Predictions of a model fitted to DFT for possibly hypothetical materials (not simulated directly):

* La6Al4Cr2Re in I4_1/a: ML-r2SCAN bulk modulus K 52 GPa
* Y2Sn3Te6 in R-3m, (0001) surface: an ML model of the study of adsorption in HSE06+D4 (starting from r2SCAN's structures) S adsorption energy (HSE06+D4) 0.98 eV
* iron tellurate in P321, at 300 K: ML-r2SCAN phonon thermal conductivity of the isotopically pure crystal 9.7 W/mK
* Fm-3m CoSi2(110) on P-43m Cu3TaS4(110): ML-r2SCAN+rVV10 with HSE06 band edges (remark: this method failed a lab check) Schottky barrier to the conduction band 1.44 eV
* Ta5Re3AuSe18 in P2/m: ML-r2SCAN+rVV10 elastic shear modulus 24.1 GPa
* Co5Ga2SiB2 in P4/mbm: ML-r2SCAN estimated band gap 0.00 eV
* PtPb4/AlN(0001) contact: ML-r2SCAN with HSE06 band edges (remark: this method failed a lab check) Schottky barrier to the conduction band 2.38 eV
* AgMgInTe3 in Cm: ML-r2SCAN and r2SCAN+rVV10 static εr 10.0
* Ge4SiO4Te2Se4 in I-4: ML-r2SCAN formation enthalpy -1.02 eV atom⁻¹
* MgTiO3 in R-3, N on O's site: ML-HSE06 (remark: further charges may be stable) acceptor ionization energy (0/-) 2.23 eV
* Hf–Ga–Ge–Se glass (23 at.% Hf, 7 at.% Ga, 43 at.% Ge and 27 at.% Se): ML-r2SCAN+rVV10 (remark: a learned potential made the glass) density ρ 7.45 g/cm3
* Fm-3m SrO(100) on P3221 SiO2(10-10): ML-r2SCAN+rVV10 with HSE06 band edges valence band lineup (film measured from the substrate) 1.28 eV